Machine-learning estimates for real and hypothetical materials:

We ran ML-HSE06+SOC on the interface of AlSb0.625As0.375 with In0.0625Al0.6875Ga0.25As0.5625Sb0.4375, pseudomorphic on GaSb(001) (remark: this method failed a lab check) and found that its electron barrier from the first layer into the second is -0.06 eV.

When the interface of GaSb0.6875As0.3125 with In0.75Al0.25As0.5625Sb0.4375, pseudomorphic on InAs(001) is calculated with ML-HSE06+SOC (remark: this method failed a lab check), the electron barrier from the first layer into the second is -0.04 eV.

We ran ML-HSE06+SOC on the interface of In0.5625Al0.3125Ga0.125P with GaP0.4375As0.5625, pseudomorphic on GaAs(001) (remark: this method failed a lab check) and found that its electron barrier from the first layer into the second is -0.04 eV.

When Si0.25Ge0.75/Si0.40625Ge0.59375 on Ge(001) is calculated with ML-HSE06+SOC (remark: this method failed a lab check), the electron barrier from the first layer into the second is -0.18 eV.

We ran ML-HSE06+SOC on the interface of Al0.625In0.375P with Ga0.125Al0.875As, pseudomorphic on GaAs(001) (remark: this method failed a lab check) and found that its electron barrier from the first layer into the second is 0.16 eV.

When InP/Al0.5Ga0.5As0.3125Sb0.6875 on InP(001) is calculated with ML-HSE06+SOC (remark: this method failed a lab check), the electron barrier from the first layer into the second is 0.72 eV.

We ran ML-HSE06+SOC on the interface of InAs with GaSb0.375As0.625, pseudomorphic on InAs(001) (remark: this method failed a lab check) and found that its electron barrier from the first layer into the second is 0.35 eV.

When the interface of GaSb with In0.375Ga0.625As0.9375P0.0625, pseudomorphic on ZnTe(001) is calculated with ML-HSE06+SOC (remark: this method failed a lab check), the electron barrier from the first layer into the second is -0.80 eV.